Provenance: each value below was estimated by a machine-learned model emulating the named method, and none was calculated or measured. Some random noise has been added.

The predicted pair binding energy (neutral defects, positive = bound) for interstitial Ag next to interstitial Zn in cubic Sc2O3 (Ia-3), using estimated DFT-HSE06, is -0.46 eV.
For the binding energy of the added interstitial for B at an interstitial site added to the dopant-decorated vacancy C2V in diamond-cubic Ge (Fd-3m) (remark: all defects neutral), the estimated DFT-HSE06 value is 5.38 eV.
For the binding energy (positive if they attract) (between neutral defects) of a Ru interstitial defect neighboring a F interstitial defect in Si-I, estimated DFT-HSE06 yields 0.6 eV.
If you need the binding energy (positive if they attract) (between neutral defects) for Cl on O's site next to Fe on In's site in bixbyite In2O3 (Ia-3), estimated DFT-HSE06 gives about 0.69 eV.
If estimated DFT-HSE06 is used for Te on O's site next to interstitial Cu in rutile GeO2 (P42/mnm), the resulting binding energy of the complex (positive means attraction) for neutral pair from neutral constituents is -0.5 eV.
If estimated DFT-HSE06 is used for the vacancy–platinum complex (VO–PtCe) in fluorite CeO2, the resulting binding energy of the complex (positive if bound) for neutral defects is 0.96 eV.
Within estimated DFT-r2SCAN, the work of separation (relaxed, with the impurity staying on whichever surface gives the lower energy) for bixbyite-structured Sc<sub>2</sub>O<sub>3</sub>(110) covered first with 3.7 atoms/nm² of B and then with Na(110) (remark: not checked against measurements) comes to about 0.4 J/m^2.
Our estimated DFT-r2SCAN estimate of the segregation energy for an interface between CoSi and SiGe(100) containing N on a host lattice site (remark: an idealized interface) is -0.9 eV.
As for a zinc–sulfur defect pair (Znᵢ–S_Te) in zinc-blende ZnTe, the binding energy Eb (neutral defects, > 0 is attractive) with estimated DFT-HSE06 comes out at 0.5 eV.
The predicted best-site segregation energy (interface minus semiconductor interior) for the Be_Ge substitutional defect at the plane of contact between CaSi and Ge(100) (remark: an idealized interface), using estimated DFT-r2SCAN, is about -1.0 eV.
In estimated DFT-r2SCAN, the best-site segregation energy (interface minus semiconductor interior) associated with the Al<sub>0.5</sub>Ca<sub>0.5</sub>O<sub>0.91</sub>N<sub>0.23</sub>/Si<sub>3</sub>Ge(001) interface with Zn on a host lattice site (remark: an idealized interface; a learned potential made the glass) is about 0.0 eV.
Estimated binding energy of the complex for neutral defects (energy released on pairing) for Mn_{i}-V_{Al} in rhombohedral LaAlO3 (R-3c, rhombohedral) (estimated DFT-HSE06): 9.7 eV.
